Estimates, from a fitted model

For each compound: ML-estimated room-temperature resistivity [μΩ cm]; ML-estimated Debye temperature [K]
intermetallic YCdAu = 47.2, 209
LuCoSi2 (lutetium cobalt silicide) = 37.7, 369
As3Rh3Tl = 84, 274
Ti0.67V0.33S (titanium vanadium sulfide) = 129, 507
Eu2CuGe3 (europium copper germanide) = 130, 256
intermetallic Ta0.2175Ti0.6525Nb = 63, 232
Ce3Co29P4B10 = 89, 463
Cu23C6 (copper carbide) = 25.9, 345
Fe2NiS4 = 642, 370
intermetallic MnPb = 126, 183
NbZnAs (niobium zinc arsenide) = 221, 334